Estimates for ideal, clean interfaces

ML-r²SCAN+rVV10 predicts that hexagonal AlTi4N3(0001) deposited on orthorhombic Cs2Se3(110) (remark: this method failed a lab check: work of separation) has a work of interfacial separation of 1.43 J/m^2.
ML-r²SCAN+rVV10 predicts that tetragonal CoSn2(101) deposited on rhombohedral RbLuSe2(10-14) (remark: this method failed a lab check: work of separation) has a work of interfacial separation of 0.43 J/m^2.
ML-r²SCAN+rVV10 predicts that trigonal ZrTe2(0001) deposited on orthorhombic AgCd2GaS4(010) (remark: this method failed a lab check: work of separation) has a work of interfacial separation of 0.36 J/m^2.
ML-r²SCAN+rVV10 gives I4/mmm NbGa3(101) on Im-3m Nb(100) a work of interfacial separation of 3.9 J/m^2.
ML-r²SCAN+rVV10 predicts that cubic YIr2(110) deposited on cubic Cu(100) has a work of interfacial separation of 3.7 J/m^2.
ML-r²SCAN+rVV10 gives tetragonal Mo3B2(100) deposited on cubic Fe4N(100) a work of interfacial separation of 5.9 J/m^2.
ML-r²SCAN+rVV10 predicts that P4/mmm TiAl(110) on Im-3m W(100) has a work of interfacial separation of 4.74 J/m^2.
ML-r²SCAN+rVV10 gives orthorhombic SrRuO3(010) deposited on monoclinic Y2MoO6(100) (remark: this method failed a lab check: work of separation) a work of interfacial separation of 1.27 J/m^2.